Task: estimate the ML-r2SCAN+rVV10 shifted to the HSE06 gap result for K3NbSe4 (No. 62).
Answer: direct absorption at 589 nm 0 per μm

Task: estimate the ML-r2SCAN+U shifted to the HSE06 gap result for AlCrMgO4 spinel (No. 74).
Answer: direct absorption at 589 nm 0 per μm

Task: estimate the ML-r2SCAN shifted to the HSE06 gap result for Ag3B2Nb3O12 (No. 157).
Answer: direct absorption at 589 nm 0 per μm

Task: estimate the ML-r2SCAN+rVV10 shifted to the HSE06 gap result for Br6CsPuSn (No. 5).
Answer: direct absorption at 589 nm 0 per μm